Estimates for ideal, clean interfaces

crystal & theory & remark & work of separation [J/m^2] \\
\hline
KErTe2 (10-11) on a KCl (100) substrate & surrogate r2SCAN+rVV10 & - & 0.24 \\
Mg (10-11) on a SnSe (111) (Cmcm) substrate & surrogate r2SCAN+rVV10 & this method failed a lab check: work of separation & 1.29 \\
YbHg (110) on an As2Se3 (010) substrate & surrogate r2SCAN+rVV10 & this method failed a lab check: work of separation & 1.79 \\
CuZn (110)/rutile-type ZnF2 (110) & surrogate r2SCAN+rVV10 & this method failed a lab check: a work of adhesion's change between two substrates & 0.6 \\
R-3c Zr3O(0001) on P-3m1 BaMg2Sb2(0001) & surrogate r2SCAN+rVV10 & this method failed a lab check: work of separation & 1.72 \\
WC (10-10) on a ZnIn2Se4 (100) substrate & surrogate r2SCAN+rVV10 & this method failed a lab check: work of separation & 0.78 \\
NiTe2 (0001) on an AlB2 (0001) substrate & surrogate r2SCAN+rVV10 & - & 1.02 \\
NdTe (100) on a ScRh3 (100) substrate & surrogate r2SCAN+rVV10 & - & 2.85 \\
Pt2Ge3 (100) on a cubic ZrO2 (111) substrate & surrogate r2SCAN+rVV10 & this method failed a lab check: work of separation & 0.97 \\
LaCu2 (10-11) on a Pt (111) substrate & surrogate r2SCAN+rVV10 & - & 3.86 \\
P21/m Ir4Si5(001) on C2/c LaNbO4(010) & surrogate r2SCAN+rVV10 & this method failed a lab check: work of separation & 1.41 \\
Pm-3m BaMoO3(100) on P63/mmc NbSe2(0001) & surrogate r2SCAN+rVV10 & - & 1.41 \\
ScSe (100) on a HfSe2 (0001) substrate & surrogate r2SCAN+rVV10 & this method failed a lab check: work of separation & 0.55 \\
Rb2Se (110) on a cubic ZnS (110) substrate & surrogate r2SCAN+rVV10 & - & 0.6 \\
hexagonal Co (10-10) on a hexagonal BN (0001) substrate & surrogate r2SCAN+rVV10 & this method failed a lab check: work of separation & 0.51 \\
Pt3Si (10-1) on a ZnGeAs2 (110) substrate & surrogate r2SCAN+rVV10 & this method failed a lab check: work of separation & 1.69 \\
Ir2Si (001) on a ZrTe (10-11) substrate & surrogate r2SCAN+rVV10 & - & 3.65 \\
Sc (0001)/B-ended aluminium diboride-type AlB2 (0001) & surrogate r2SCAN+rVV10 & this method has passed no lab check, and failed one on pairs that react & 5.02 \\
Nb6C5 (11-1) on a CoPt (001) substrate & surrogate r2SCAN+rVV10 & - & 3.97 \\
Pm-3m SrTiO3(100) on F-43m ScAuSn(100) & surrogate r2SCAN+rVV10 & - & 1.26 \\
IrGe4 (0001) on a Bi2Te2S (0001) substrate & surrogate r2SCAN+rVV10 & this method failed a lab check: work of separation & 0.52 \\
CuSe2 (010) on an AlN (11-20) substrate & surrogate r2SCAN+rVV10 & this method failed a lab check: work of separation & 0.71 \\
UO3 (100) on an InAs (110) substrate & surrogate r2SCAN+rVV10 & - & 0.6 \\
Ti3AlN (100) on a Cr3C2 (101) substrate & surrogate r2SCAN+rVV10 & - & 4.09 \\